Surrogate-model predictions

ML-predicted r²SCAN+rVV10 predicts that InAs(111)A/KSmS2(0001) has a work of separation of 0.25 J m-2.